Machine-learning estimates, not calculations

ML-estimated HSE06 gives the O interstitial adjacent to the vanadium interstitial in GaAs (remark: shallow levels aren't counted) a (+2/+1) level relative to the valence band maximum of 0.34 eV.